compound & space group & system & method & remark & result \\
\hline
intermetallic ScTa₂Mg & P4/mmm & - & ML-r2SCAN & - & crystal density 8.9 g/cm3 \\
TmZnIn3CuRh2 & P2/c & - & ML-r2SCAN & - & E_coh per atom 3.9 eV/atom \\
Hf₂N₂O & Immm & nitrogen vacancy, in the growth that favours it most & ML-r²SCAN with HSE06 band edges & further charges may be stable & energy of formation for net charge 0 with the electron chemical potential at the VBM 2.3 eV \\
intermetallic Mg₂Ni₂₁Ti₆ & Fm-3m & - & ML-r2SCAN & - & vibrational free energy at 298 K 1 meV/atom \\
Mo3OCl7 & P2221 & - & ML-r²SCAN+U+rVV10 & - & spacing between the uppermost valence band and the next one of like spin 0.00 eV \\
intermetallic CoPtCuPd & F-43m & - & ML-r2SCAN & - & logarithmic derivative of the magnetic moment with respect to volume 0.3 \\
Y₈Bi₃PTe₄ & R-3m & - & ML-r²SCAN+rVV10 & - & bulk modulus B 66 GPa \\
C₁₄H₁₄B₂N₂NiO₈S₄ & P-1 & - & ML-HSE06 & - & estimated band-gap energy (incl. SOC) 2.1 eV \\
scandium bismuth antimonide Sc₃BiSb₂ & Immm & - & ML-r2SCAN & - & elastic stiffness C11 133 GPa \\
TiWSe₂O₈ & C2/c & - & ML-r²SCAN+rVV10 & - & E 77 GPa \\
Mg₃Al₃In₁₂Ag₂Sn₁₂ & Pmma & - & ML-r2SCAN & - & interband contribution to ε_2 at 1.5 eV 47 \\
barium titanium indium oxide Ba₅TiIn₂O₁₀ & P2 & - & ML-r2SCAN & - & absolute value of the hydrostatic piezoelectric charge coefficient 1.6 pC/N \\
Ca₁₂Bi₄N₃Se & Im-3m & - & ML-r²SCAN+rVV10 & - & interband contribution to ε_2 at 0.75 eV 2.1 \\
Ca(SGeN)₂ & C2/c & substitutional silicon impurity at the nitrogen site & ML-r²SCAN with HSE06 band edges & further charges may be stable & (0/-) level's depth below the conduction band minimum 1.5 eV \\
AuSe(SeH) & P-1 & - & ML-r²SCAN + SOC & - & valence-band spin-splitting strength α_v 0.000 eV Å \\
calcium indium arsenide Ca₃InAs₃ & Pnma & at 300 K & ML-r2SCAN & - & median group velocity of heat-carrying phonons 2.2 km/s \\